Calculated results with some random noise added

## wurtzite GaN (P63mc), Ca on Ga's site next to a vacancy of N
approximate HSE06 results
ε(+1/0) above the valence band maximum: 1.02 eV